| Crystal | Space group | System | Functional | Result |
|---|---|---|---|---|
| SnP4Se8(100) | F-43m | - | an ML model of the study of adsorption in HSE06+D4 (starting from r2SCAN+rVV10's structures) | adsorption energy of oxygen from HSE06 with the D4 dispersion correction 1.23 eV |
| Sc3NbV2C6(01-15) | R-3m | - | ML-r2SCAN | F adsorption energy (r2SCAN) -1.96 eV |
| YPaC2(10-14) | R-3m | - | ML-r2SCAN | CO adsorption energy (r2SCAN) -1.97 eV |
| GaNb(110) | Pm-3m | - | ML-RPBE | DFT (RPBE) adsorption energy for O* -1.17 eV |
| CaGa12O19 | P63/mmc | (10-11) surface | ML-RPBE | *OOH adsorption energy ΔE from RPBE 3.41 eV |
| Mn5In6Si | Immm | (100) surface | an ML model of the study of adsorption in HSE06 (starting from r2SCAN's structures) | ΔE_H* (HSE06) -0.33 eV |
| La4Ni2Ru(103) | I-42d | - | ML-RPBE | DFT (RPBE) adsorption energy for H* -0.66 eV |
| Li2Ga5Ge3B12C4(21-34) | R-3 | - | ML-RPBE | *OH adsorption energy ΔE from RPBE -1.22 eV |
| NbOGe(110) | Cmcm | - | ML-RPBE | DFT (RPBE) adsorption energy for S* -1.04 eV |
| SmIr2B2 | Fddd | (001) surface | an ML model of the study of adsorption in HSE06 (starting from r2SCAN's structures) | ΔE_H* (HSE06) -0.85 eV |
| FeRh5 | P6/mmm | (0001) surface | ML-r2SCAN | OH adsorption energy (r2SCAN) 0.01 eV |
| Mn5Co9NiGe5(010) | Pmn21 | - | ML-RPBE | *OH adsorption energy ΔE from RPBE -0.28 eV |
| Ho2Rh3Ga(01-11) | P-3m1 | - | ML-RPBE | *CO adsorption energy ΔE from RPBE -1.84 eV |
| PbSnTe2(10-17) | R-3m | - | an ML model of the study of adsorption in HSE06 (starting from r2SCAN+rVV10's structures) | ΔE_O* (HSE06) 1.79 eV |
| CrVSe5(012) | P21/m | - | ML-r2SCAN | S adsorption energy (r2SCAN) 0.35 eV |
| Ni14AlGa | I4/mmm | (111) surface | ML-RPBE | DFT (RPBE) adsorption energy for H* -0.54 eV |